Estimated by a model fitted to DFT

Compound & Space group & Case & Functional & Remark & Result \\
\hline
monoclinic gallium oxide & - & nearest-neighbor Mn_i–Cu_i pair & ML-estimated HSE06 & - & binding energy of the complex (neutral defects, positive if bound) 0.46 eV \\
bixbyite indium oxide & - & nearest-neighbor Co_i–S_O pair & surrogate HSE06 & - & binding energy of the complex (neutral defects, positive if bound) 0.06 eV \\
monoclinic zirconia & - & nearest-neighbor V_Zr–La_Zr pair & estimated HSE06 & shallow levels aren't counted & (-/3-) charge transition level above the VBM 2.13 eV \\
rutile germanium dioxide & P4_2/mnm, #136 & nearest-neighbor Fe_i–F_i pair & ML-predicted HSE06 & shallow levels aren't counted & (+/0) charge transition level below the CBM 1.27 eV \\